Approximate values: calculated results with some random noise added.

Q: What is the approximate r2SCAN (Ansatz, unrelaxed, k points: 2) segregation energy from the bulk for substitutional B on Si site 2 (1 Ti and 3 Si neighbors) in layer 2 of the a-Ti₀.₅₀Si₀.₅₀/Si interface (sample 16)? A: -0.3 eV.
The predicted lowest energy found relative to the nearest pair (charge +2, 3.64 Å apart) for substitutional oxygen on the nitrogen site adjacent to substitutional titanium on the aluminum site in aluminum nitride, using approximate r2SCAN meta-GGA, is about -0.16 eV.
Approximate HSE06 hybrid DFT metastable transition level below conduction band (0/-1) for Sn on In's site next to a vacancy of Zn in InGaZnO4 (P2/m, an ordered alloy) (remark: Sn_In–v_Zn can rearrange into a lower defect): about 2.1 eV.
In the case of Pdᵢ migration in polar orthorhombic hafnium oxide (2+ charge state), the migration barrier (along [0 0 1]) from approximate r2SCAN meta-GGA is 2.54 eV.
The approximate HSE06 with spin–orbit coupling prediction for the shift of the electron barrier of substitutional Sn on Si site 3 (4 Ti and 2 Si neighbors) in layer 1 of the a-Ti₀.₅₀Si₀.₅₀/Si interface (sample 7) is 0.0 eV.
Question: For substitutional nitrogen on the oxygen site adjacent to the oxygen vacancy in monoclinic ordered Hf₀.₅Zr₀.₅O₂ (Pc, an ordered alloy) (remark: the host may rearrange around N_O–v_O(+7); N_O–v_O(+7) may not be converged; the host may rearrange around N_O(+5); N_O(+5) may not be converged; a level of N_O–v_O may be missing), what is the binding energy (positive if they attract) (N_O(+5) + v_O(+2) → N_O–v_O(+7)) in approximate r2SCAN meta-GGA? Answer: -0.8 eV.
The approximate r2SCAN+rVV10 with HSE06 band edges number for the electron barrier from the lower sheet into the upper of a vertical CH/MoTeS heterostructure of monolayers (remark: unreliable, as it has next to no gap) is 3.8 eV.
Entry for Caᵢ migration in zinc-blende boron nitride (2+ charge state) (remark: In r2SCAN a form with the displaced host atom further from the guest, or the host further rearranged, lies up to 0.3 eV below the lowest compact form): approximate r2SCAN meta-GGA migration barrier (in all three dimensions) = 2.46 eV.
Note that the approximate PBE0 binding energy (positive if they attract) (C_O(-2) + H_i(-1) → C_O–H_i(-3)) for substitutional carbon on the oxygen site adjacent to an interstitial hydrogen atom in m-zirconia is -0.38 eV.
Within the approximate r2SCAN+rVV10 with HSE06 band edges approximation, the hole barrier for the Pt₃Sn(111)/ML InSe junction (remark: this method failed a lab check: a barrier's change between two contacts, against spectra) takes the value about 1.88 eV.
The approximate r2SCAN meta-GGA number for the migration barrier (within the (0 0 1) plane) of Agᵢ migration in corundum alumina (1+ charge state) is 1.4 eV.
The approximate HSE06 with spin–orbit coupling value of the segregation energy from the bulk for Al for Si in plane 2 (site 1, with 2 Ge and 2 Si as neighbours) at a contact of amorphous Ti0.33(Si,Ge)0.67 on Si0.5Ge0.5, sample 3 is about -0.33 eV.
The predicted hole barrier for the La₄Rh₃/c-BN(110) interface (remark: this method failed its lab check), using approximate r2SCAN with HSE06 band edges, is about 3.54 eV.
For the hole barrier from the lower sheet into the upper of BN on PbI2 (remark: this method failed a lab check: barrier for holes), approximate r2SCAN+rVV10 with HSE06 band edges yields -0.19 eV.
